Machine-learning estimates, not calculations

[ML-r2SCAN+rVV10] VNi3(101) (I4/mmm) with a Co2MnGa(100) (Fm-3m) overlayer: work of separation = 5.4 J/m²
[ML-r2SCAN+rVV10] TaN(10-11) (P-62m) with a Nb3Ge(100) (Pm-3n) overlayer: work of separation = 3.9 J/m²
[ML-r2SCAN+rVV10] CuSbS2(001) (Pnma) with a Sr2ZnN2(001) (I4/mmm) overlayer: work of separation = 1 J/m²
[ML-r2SCAN+rVV10] InAs(110) (F-43m) with a V8N(100) (P4_2/mnm) overlayer (remark: this method failed a lab check: work of separation): work of separation = 3 J/m²
[ML-r2SCAN+rVV10] SnS2(0001) (P-3m1) with a Ti3SiC2(0001) (P6_3/mmc) overlayer (remark: this method failed a lab check: work of separation): work of separation = 3.9 J/m²
[ML-r2SCAN+rVV10] LaNbO4(110) (C2/c) with a CoSn(20-21) (P6/mmm) overlayer (remark: this method failed a lab check: work of separation): work of separation = 0.8 J/m²
[ML-r2SCAN+rVV10] Ca4As2O(001) (I4/mmm) with a Co2FeAl(100) (Fm-3m) overlayer (remark: this method failed a lab check: work of separation): work of separation = 1.6 J/m²
[ML-r2SCAN+rVV10] Rh(111) on LaScO3(010) (remark: this method failed a lab check: a work of adhesion's change between two substrates): work of separation = 1.6 J/m²
[ML-r2SCAN+rVV10] LaSeF(0001) (P6_3/mmc) with a W(111) (Pm-3n) overlayer (remark: this method failed a lab check: work of separation): work of separation = 1.3 J/m²
[ML-r2SCAN+rVV10] Pr2O2Te(101) (I4/mmm) with a Na2Se(111) (Fm-3m) overlayer: work of separation = 0.7 J/m²
[ML-r2SCAN+rVV10] TlI(010) (Cmcm) with a Mo2N(101) (I4_1/amd) overlayer (remark: this method failed a lab check: work of separation): work of separation = 1.3 J/m²
[ML-r2SCAN+rVV10] F-43m AlP(110) on P4mm BaTiO3(100): work of separation = 1.2 J/m²
[ML-r2SCAN+rVV10] Mo2C(010) (Pbcn) with a LuMg(111) (Pm-3m) overlayer: work of separation = 4.1 J/m²
[ML-r2SCAN+rVV10] Fd-3m Ge(111) on I4/mmm Bi2O2Se(112): work of separation = 1 J/m²
[ML-r2SCAN+rVV10] NdGa2(0001) (P6/mmm) with a Cu3Sn(100) (Pmmn) overlayer: work of separation = 2.4 J/m²
[ML-r2SCAN+rVV10] TmIn3(111) (Pm-3m) with a Zr3Te(101) (I-4) overlayer: work of separation = 2.1 J/m²